Estimates from a network trained on simulations for real and hypothetical materials:

| crystal | space group | case | theory | remark | result |
|---|---|---|---|---|---|
| LaSi2 on Ge(111) | - | - | ML-DFT-r2SCAN | - | interfacial energy per unit area (γ_int) -0.14 J/m² |
| Ti10V4Zn5Mo11 | R3m | - | ML-DFT-r2SCAN | - | plasma frequency 2.27 eV |
| OSiZr6 | No. 2 | (001) surface | ML-DFT-r2SCAN | - | vacuum work function 3.60 eV |
| single-layer α-In2Se3 (tetrahedral In down) on a Ti (0001) electrode | - | - | ML-r2SCAN+rVV10 | - | unrelaxed work of separation W_sep 6.12 J/m² |
| CH3CeO7Te | No. 113 | - | ML-r2SCAN+rVV10 | - | estimated band gap Eg 1.19 eV |
| LaRh4Ru6 | No. 191 | - | ML-DFT-r2SCAN | - | K0 235 GPa |
| BL FeC2N2Se2 | - | - | ML-r2SCAN+rVV10 | this method failed a lab check | work of separation W_sep 0.226 J/m² |
| Ta3N5 (011)/TiN (001) interface | - | - | ML-r2SCAN+rVV10 with HSE06 band edges | - | n-type Schottky barrier -0.01 eV |
| BaMgSe8Sn2Te | No. 107 | evaluated at temperature T = 300 K | ML-r2SCAN+rVV10 | - | lattice contribution to thermal conductivity in the isotopically pure limit 0.58 W/m-K |
| O6RhSr3Y | No. 167 | Y on the Rh site, defect formation energy minimized over growth conditions | ML-r2SCAN with HSE06 band edges | further charges may be stable | formation energy with the Fermi level at midgap 0.75 eV |
| AsIn3Se6 | No. 2 | F-for-Se substitution | an ML model of the study of a defect (r2SCAN+rVV10, against HSE06's band edges, with one trapped carrier's self-interaction removed) | further charges may be stable | defect formation energy for a midgap Fermi level, minimized over the allowed atomic chemical potentials 0.57 eV |
| Ba4HfO12Sn3 | No. 107 | Ba vacancy diffusion, ion charge: 2, path: the easiest | ML-r2SCAN on a learned potential's paths | - | migration barrier 4.16 eV |